Estimated by a model fitted to DFT

[ML-HSE06] HfO2 (Pca21), Sn in place of one Hf atom next to a K interstitial: binding energy for all-neutral constituents = 1.3 eV
[estimated HSE06] monoclinic ZrO2 (P21/c), Ca_Zr substitutional defect next to one W atom in place of a host Zr atom: binding energy (positive if they attract) (Fermi level at mid-gap) = 1.1 eV
[surrogate HSE06] α-quartz SiO2 (P3221), magnesium substituting for silicon next to a P_O substitution (remark: shallow levels aren't counted): +3/+1 thermodynamic level below the CBM = 5.91 eV
[surrogate HSE06] beta-Ga2O3 (C2/m), 1NN complex of Ge occupying one Ga site with one Na atom in an interstitial position: binding energy of the 0 complex = -0.05 eV
[surrogate HSE06] CaF2 (Fm-3m), nearest-neighbor pair of a C interstitial and a Be_Ca substitution (remark: shallow levels aren't counted): energy of the 0/-1 transition below the conduction band bottom = 3.11 eV
[ML-HSE06] alpha-GaN, Cu_Ga-Lu_Ga pair (remark: shallow levels aren't counted): thermodynamic 0/-1 level above the valence band = 0.7 eV
[ML-predicted HSE06] 4H-SiC (P63mc), 1NN complex of an interstitial Li atom with C on the Si sublattice: binding energy (positive if they attract) (C_Si(0) + Li_i(+1) → C_Si–Li_i(+1)) = 0.56 eV
[ML-HSE06] α-Al2O3, Ca on Al's site next to interstitial O (remark: shallow levels aren't counted): transition level above valence band (0/-1) = 1.89 eV